Surrogate-model predictions

[surrogate HSE06] tetragonal rutile SnO2, Be on Sn's site next to a vacancy of O: binding energy in the neutral charge state = 5.27 eV
[ML-HSE06] α-quartz SiO2, As substituting for Si paired with Ag at a site normally held by Si at nearest-neighbour distance: binding energy (positive if they attract) (Fermi level at the conduction band's bottom) = -1.29 eV
[ML-HSE06] HfSiO4 (I41/amd), nearest-neighbour pair of Mo at a site normally held by Hf and substitutional Na on the Si site (remark: shallow levels aren't counted): +3/+2 ionization level above the VBM = 0.22 eV
[ML-estimated HSE06] diamond-cubic Ge, gold atom occupying a germanium site paired with phosphorus on the germanium site: binding energy (positive if they attract) (Au_Ge(-2) + P_Ge(+1) → Au_Ge–P_Ge(-1)) = 0.91 eV
[estimated HSE06] HfZrO4 (Pc), Mn_i defect immediately neighbouring the B_Zr substitutional defect, an ordered alloy: neutral complex dissociation energy = 4.34 eV
[ML-predicted r2SCAN] Al2O3 (C2/m), Sr atom at an interstitial site, q = +2, θ-phase: hopping barrier for long-range diffusion = 1.05 eV
[ML-HSE06] hexagonal La2O3 (P-3m1), nickel atom at an interstitial site beside selenium on the oxygen site (remark: shallow levels aren't counted): ε(+8/+6) referenced to the valence band edge = 0.36 eV
[ML-estimated r2SCAN] 3C-SiC, -4 state of Cd_C with a neighbouring V_C: energy barrier for diffusion (excluding formation) = 4.4 eV
[surrogate HSE06] wurtzite AlN, Cl_N-Sn_Al complex (remark: shallow levels aren't counted): E(+1/0) − E_VBM = 5.03 eV
[ML-predicted HSE06] SiGe, ordered as zinc blende (the real alloy is random), 1NN complex of an extra F atom between lattice sites with the K_i defect (remark: shallow levels aren't counted): transition level for +2/0 relative to the VBM = 0.07 eV
[ML-estimated HSE06] wurtzite GaN, vacancy on the N sublattice with an empty N lattice site as its nearest neighbour: binding energy (attraction positive) for v_N(0) + v_N(0) → v_N–v_N(0) = 1.07 eV
[ML-r2SCAN] ZnSe (F-43m), vacancy-mediated carbon diffusion, zinc-blende, on Se's site, paired with a vacancy of Se, charge -2: kinetic barrier to long-range diffusion = 2.34 eV